Estimates from a network trained on simulations (not first-principles results).

Within ML-r2SCAN with HSE06's shift, non-crystalline Sc-Si-O-N (cation ratio Sc:Si = 57:43, N/(N+O) = 0.25) (remark: a learned potential made the glass; this method failed a lab check) is found to have an estimated Eg (Tauc) of 4.48 eV.
amorphous Al51Hf39Ge10 oxide was studied in ML-r2SCAN with HSE06's shift (remark: a learned potential made the glass; this method failed a lab check), where its estimated Eg (Tauc) equals 5.55 eV.
non-crystalline NbZrOx (Nb:Zr = 91:9) was studied in ML-r2SCAN with HSE06's shift (remark: a learned potential made the glass; this method failed a lab check), where its estimated Eg (Tauc) equals 4.16 eV.
non-crystalline Al-Ca-Si-O-N (cation ratio Al:Ca:Si = 87:7:6, N/(N+O) = 0.5) was studied in ML-r2SCAN with HSE06's shift (remark: a learned potential made the glass; this method failed a lab check), where its estimated Eg (Tauc) equals 4.29 eV.
Within ML-r2SCAN with HSE06's shift, non-crystalline SiAlGeOx (Si:Al:Ge = 71:16:13) (remark: a learned potential made the glass; this method failed a lab check) is found to have an estimated Eg (Tauc) of 5.91 eV.
Within ML-r2SCAN with HSE06's shift, non-crystalline In–Ge–Se (12 at.% In, 57 at.% Ge and 31 at.% Se) (remark: a learned potential made the glass; this method failed a lab check) is found to have an estimated Eg (Tauc) of 0.44 eV.
Within ML-r2SCAN with HSE06's shift, amorphous Ti83Sc13Ta4 oxide (remark: a learned potential made the glass; this method failed a lab check) is found to have an estimated Eg (Tauc) of 4.07 eV.
Within ML-r2SCAN with HSE06's shift, non-crystalline TaWOx (Ta:W = 89:11) (remark: a learned potential made the glass; this method failed a lab check) is found to have an estimated Eg (Tauc) of 4.37 eV.
Within ML-r2SCAN with HSE06's shift, non-crystalline Sn–Ge–Se (12 at.% Sn, 29 at.% Ge and 59 at.% Se) (remark: a learned potential made the glass; this method failed a lab check) is found to have an estimated Eg (Tauc) of 1.24 eV.
Within ML-r2SCAN with HSE06's shift, amorphous B57Ir43 oxynitride with 20% N (remark: a learned potential made the glass; this method failed a lab check) is found to have an estimated Eg (Tauc) of 3.66 eV.
amorphous Sb16As18Te66 was studied in ML-r2SCAN with HSE06's shift (remark: a learned potential made the glass; this method failed a lab check), where its estimated Eg (Tauc) equals 0.58 eV.
non-crystalline MgBiLaOx (Mg:Bi:La = 42:42:16) was studied in ML-r2SCAN with HSE06's shift (remark: a learned potential made the glass; this method failed a lab check), where its estimated Eg (Tauc) equals 3.30 eV.
Within ML-r2SCAN with HSE06's shift, non-crystalline Ge–Si–Te–S (30 at.% Ge, 3 at.% Si, 15 at.% Te and 52 at.% S) (remark: a learned potential made the glass; this method failed a lab check) is found to have an estimated Eg (Tauc) of 1.39 eV.
amorphous Si70Al19Zr11 oxide was studied in ML-r2SCAN with HSE06's shift (remark: a learned potential made the glass; this method failed a lab check), where its estimated Eg (Tauc) equals 5.91 eV.
Within ML-r2SCAN with HSE06's shift, amorphous Sn33Te40Se27 (remark: a learned potential made the glass; this method failed a lab check) is found to have an estimated Eg (Tauc) of 0.48 eV.
amorphous Si29Te71 was studied in ML-r2SCAN with HSE06's shift (remark: a learned potential made the glass; this method failed a lab check), where its estimated Eg (Tauc) equals 1.12 eV.
non-crystalline Mg-La-Zr-O-N (cation ratio Mg:La:Zr = 75:13:12, N/(N+O) = 0.07) was studied in ML-r2SCAN with HSE06's shift (remark: a learned potential made the glass; this method failed a lab check), where its estimated Eg (Tauc) equals 4.21 eV.
amorphous Si45W28P27 oxide was studied in ML-r2SCAN with HSE06's shift (remark: a learned potential made the glass; this method failed a lab check), where its estimated Eg (Tauc) equals 4.34 eV.
Within ML-r2SCAN with HSE06's shift, non-crystalline Ta–As–P–Te (20 at.% Ta, 16 at.% As, 8 at.% P and 56 at.% Te) (remark: a learned potential made the glass; this method failed a lab check) is found to have an estimated Eg (Tauc) of 0.99 eV.
non-crystalline Ge-Mg-O-N (cation ratio Ge:Mg = 78:22, N/(N+O) = 0.45) was studied in ML-r2SCAN with HSE06's shift (remark: a learned potential made the glass; this method failed a lab check), where its estimated Eg (Tauc) equals 3.42 eV.
non-crystalline Ge–Sb–Te (31 at.% Ge, 49 at.% Sb and 20 at.% Te) was studied in ML-r2SCAN with HSE06's shift (remark: a learned potential made the glass; this method failed a lab check), where its estimated Eg (Tauc) equals 0.27 eV.
non-crystalline ZnSiOx (Zn:Si = 55:45) was studied in ML-r2SCAN with HSE06's shift (remark: a learned potential made the glass; this method failed a lab check), where its estimated Eg (Tauc) equals 3.93 eV.
Within ML-r2SCAN with HSE06's shift, amorphous Mo51Ta34Nb11Ga4 oxide (remark: a learned potential made the glass; this method failed a lab check) is found to have an estimated Eg (Tauc) of 4.04 eV.
non-crystalline Si-Zr-O-N (cation ratio Si:Zr = 75:25, N/(N+O) = 0.23) was studied in ML-r2SCAN with HSE06's shift (remark: a learned potential made the glass; this method failed a lab check), where its estimated Eg (Tauc) equals 4.30 eV.
non-crystalline TiLaHfOx (Ti:La:Hf = 45:32:23) was studied in ML-r2SCAN with HSE06's shift (remark: a learned potential made the glass; this method failed a lab check), where its estimated Eg (Tauc) equals 4.43 eV.
Within ML-r2SCAN with HSE06's shift, non-crystalline Ga–Ge–Te–Se (13 at.% Ga, 37 at.% Ge, 22 at.% Te and 28 at.% Se) (remark: a learned potential made the glass; this method failed a lab check) is found to have an estimated Eg (Tauc) of 0.68 eV.
non-crystalline Si-B-O-N (cation ratio Si:B = 65:35, N/(N+O) = 0.35) was studied in ML-r2SCAN with HSE06's shift (remark: a learned potential made the glass; this method failed a lab check), where its estimated Eg (Tauc) equals 5.37 eV.
non-crystalline Nb–Ge–Se (22 at.% Nb, 22 at.% Ge and 56 at.% Se) was studied in ML-r2SCAN with HSE06's shift (remark: a learned potential made the glass; this method failed a lab check), where its estimated Eg (Tauc) equals 1.54 eV.
amorphous Fe68Mo22Si10 oxide was studied in ML-r2SCAN with HSE06's shift (remark: a learned potential made the glass; this method failed a lab check), where its estimated Eg (Tauc) equals 3.90 eV.
non-crystalline InGaSiGeOx (In:Ga:Si:Ge = 40:37:14:9) was studied in ML-r2SCAN with HSE06's shift (remark: a learned potential made the glass; this method failed a lab check), where its estimated Eg (Tauc) equals 3.00 eV.
non-crystalline Ge–Sb–Te–Se (7 at.% Ge, 21 at.% Sb, 48 at.% Te and 24 at.% Se) was studied in ML-r2SCAN with HSE06's shift (remark: a learned potential made the glass; this method failed a lab check), where its estimated Eg (Tauc) equals 0.78 eV.
non-crystalline lutetium boron oxide (B/(Lu+B) = 0.47) was studied in ML-r2SCAN with HSE06's shift (remark: a learned potential made the glass; this method failed a lab check), where its estimated Eg (Tauc) equals 6.10 eV.